Output of a DFT surrogate for real and hypothetical materials (not first-principles results)

| crystal | symmetry | functional | ε_2^inter(1 eV) |
|---|---|---|---|
| VNb5Rh2 | P-4m2, tetragonal | ML-DFT-r2SCAN | 65 |
| Y5Sn3N | P63/mcm, hexagonal | ML-DFT-r2SCAN | 22.0 |
| CeSc3Si4Ni4Ru3 | Pmm2 | ML-DFT-r2SCAN | 32.7 |
| Sc2VTaN4 | P2/m, monoclinic | ML-DFT-r2SCAN | 30.3 |
| NdCaNi2P2 | P-3m1 | ML-DFT-r2SCAN | 22.1 |
| La3Ga2Si2 | C2/m, monoclinic | ML-DFT-r2SCAN | 25.8 |
| Sn4As3Se | Cmmm, orthorhombic | ML-r2SCAN+rVV10 | 6.1 |
| Sn2AuSr | I-4m2, tetragonal | ML-DFT-r2SCAN | 33.9 |
| TiCrRhAl | F-43m, cubic | ML-DFT-r2SCAN | 15.2 |
| Hf2SnAg3 | Cm, monoclinic | ML-DFT-r2SCAN | 28.5 |
| Sn4BiSe3 | C2, monoclinic | ML-r2SCAN+rVV10 | 24.4 |
| BaY2O2 | I4/mmm, tetragonal | ML-r2SCAN+rVV10 | 11.8 |
| Ni4PdTe3 | Cmmm, orthorhombic | ML-r2SCAN+rVV10 | 29.0 |
| Ca10InRuCN5 | P4/mmm, tetragonal | ML-DFT-r2SCAN | 7.3 |
| MgTi6Mn4ZnC4 | P-6m2, hexagonal | ML-DFT-r2SCAN | 33.0 |
| Ca3YAg2 | P4/mmm, tetragonal | ML-DFT-r2SCAN | 26.8 |
| NbV8CrSn2 | I-4, tetragonal | ML-DFT-r2SCAN | 47.8 |
| CaPd2Ga2 | I4/mmm, tetragonal | ML-DFT-r2SCAN | 37.5 |
| Ta5Nb2V | Pbam, orthorhombic | ML-DFT-r2SCAN | 41.2 |
| NiPdGe | Pnma, orthorhombic | ML-DFT-r2SCAN | 35.0 |
| Hg2In4Pb3 | P-3m1, trigonal | ML-DFT-r2SCAN | 62 |
| Tc6GeSi | P4/mmm, tetragonal | ML-DFT-r2SCAN | 41.5 |
| TiNi2Ge2Si | I4/mmm | ML-DFT-r2SCAN | 28.3 |
| NbMoIr2 | I4/mmm, tetragonal | ML-DFT-r2SCAN | 22.0 |
| La8PtIn2 | Immm, orthorhombic | ML-DFT-r2SCAN | 43.9 |
| La2Ag5Fe5 | Pmmm | ML-DFT-r2SCAN | 36.2 |
| V2W | C2/m, monoclinic | ML-DFT-r2SCAN | 28.9 |
| Mg6IrPd5 | Cmmm, orthorhombic | ML-DFT-r2SCAN | 27.1 |
| La12Ta4RuPt22 | P4mm, tetragonal | ML-DFT-r2SCAN | 32.2 |
| Ba3Cu2Ag3Pt2Au3 | C2/m, monoclinic | ML-DFT-r2SCAN | 21.6 |
| Ca3Ag9Ga2 | Immm, orthorhombic | ML-DFT-r2SCAN | 43.3 |
| MnFeSi5 | Imma, orthorhombic | ML-DFT-r2SCAN | 10.5 |